Machine-learning estimates for known or invented materials (not calculations)

According to ML-r2SCAN, Ge2 Mn1 (space group #12) has a wavelength at the reflectance minimum of 510 nm.

According to ML-r2SCAN, Mg1 Ni15 Rh4 (space group #123) has a N(E_F) of 0.98 per eV per atom.

According to ML-r2SCAN, K2 W1 Zn1 (space group #123) has a N(E_F) including spin-orbit coupling of 0.566 per eV per atom.

According to ML-r2SCAN, C3 Ca2 Hf5 (space group #166) has a calculated density of 8.62 g/cm3.

According to ML-r2SCAN, Al6 Au2 Ga3 Rh1 (space group #160) has a minimum Drude plasma frequency over polarization directions of 4.68 eV.

At the ML-r2SCAN level, P2 Ru3 Sc9 Y3 (space group #143) shows a N(E_F) of 0.676 per eV per atom.

According to ML-r2SCAN, Cu2 In1 Mg5 Pd2 (space group #148) has a minimum Drude plasma frequency over polarization directions of 5.66 eV.

According to ML-r2SCAN, Au1 Be1 Ca4 Sr2 (space group #38) has a universal anisotropy index (5G_V/G_R + K_V/K_R − 6) of 0.94.